Estimates from a network trained on simulations for materials that may not exist (not simulated directly):

Crystal	Space group	Method	Remark	Highest optical phonon frequency at Γ [cm-1]
SiPoO<sub>4</sub>	I4<sub>1</sub>/amd, #141	ML-DFT-r2SCAN	without LO-TO splitting	960